Estimates, from a fitted model

Columns: ML-estimated zero-frequency dielectric constant; ML-estimated heat conductivity [W/(m K)]; ML-estimated characteristic Debye temperature [K]; ML-estimated bulk modulus [GPa]
Ni0.6499Zn0.0201S2: 9.8 5.3 351 45.6
CaMgPt2O6: 11.5 6.4 416 174
I4 Na2 Pt1 (P4/mmm, no. 123): 6.8 0.70 120 12.2
Hg1 Mn1 S6 Sc2: 16.6 1.30 261 60
Pr2MnMgO6 (P21/c): 20.1 2.90 480 156
SrHf0.3Ti0.7O3: 133 4.67 495 161
Fe3CoSbIrO10: 16.6 4.63 468 201
B1 La3 O3 S3: 18.4 2.17 327 89
Ho1 O3 Pr1: 23.8 2.07 401 151
La3Mg0.75Ni1.25O6.95: 25.8 2.29 403 142
Li0.035K0.015Ti0.02Ni0.93O (Fm-3m, no. 225): 11.6 13.7 586 184
Ba1 Mn4 N12 Sr3: 15.7 2.82 374 77
Rb2Cd0.5Zn0.5S2: 7.9 0.87 194 25.6
O12 Rb1 Sm1 V4: 11.5 2.17 335 61
Nb1 O6 Pr1 Sn1: 24.1 2.92 435 143
Ba2DyRu0.06Nb0.94Ce0.018O6.04: 37.5 2.74 429 148
Cs1 Lu1 O12 P4: 6.0 1.98 359 41.4
C4 Ga1 O10 V1: 5.5 3.19 380 42.0
La1 Li1 O1 S1: 16.7 3.37 370 73
H1 Lu1 S1: 15.8 5.6 352 98
Fe2 O7 Si2 Zn1: 9.1 2.58 531 131
RbSi0.1Ge0.9 (P-43n, no. 218): 11.8 0.54 157 15.9
Ba2InNb0.92Sb0.08Mo0.02O6.06: 30.7 3.53 452 149
S5 Ti1 Y2: 25.0 1.59 378 85